Machine-learning estimates, not calculations

compound, method, separation work [J m-2]
film of Pnma Ca₂Si(100) on Pnma SrCaSn(001), surrogate r²SCAN+rVV10, 1.01
film of Pnma GdAlO₃(110) on P2₁/c La₂Si₂O₇(001), surrogate r²SCAN+rVV10, 2.08